A fitted model's guesses for real and hypothetical materials (not simulated directly):

Bi(0001) [R-3m] on Hf5Si3(10-10) [P63/mcm]
functional: ML-r2SCAN+rVV10
remark: this method failed a lab check
W_sep: 2.04 J/m^2

HoTl(110) [Pm-3m] on ZnAl2Se4(100) [I-4]
functional: ML-r2SCAN+rVV10
remark: this method failed a lab check
W_sep: 1.10 J/m^2

R-3m CuRhO2(01-12) on P63/mmc WSe2(0001)
functional: ML-r2SCAN+rVV10
remark: this method failed a lab check
W_sep: 0.62 J/m^2

PtTe2(0001) [P-3m1] on Ni2Si(100) [Pnma]
functional: ML-r2SCAN+rVV10
remark: this method failed a lab check
W_sep: 1.75 J/m^2

KSmS2(10-14) [R-3m] on InGaAs2(112) [P-4m2] [zincblende (110)]
functional: ML-r2SCAN+rVV10
remark: this method failed a lab check
W_sep: 0.55 J/m^2

F-43m CdS(111)A on Cmcm DyCl3(010)
functional: ML-r2SCAN+rVV10
remark: this method failed a lab check
W_sep: 0.25 J/m^2

RhTe(10-10) [P63/mmc] on Pt6Si5(001) [P21/m]
functional: ML-r2SCAN+rVV10
remark: this method failed a lab check
W_sep: 1.91 J/m^2

BeSe(110) [F-43m] on ZrO2(110) [Fm-3m]
functional: ML-r2SCAN+rVV10
remark: this method failed a lab check
W_sep: 1.41 J/m^2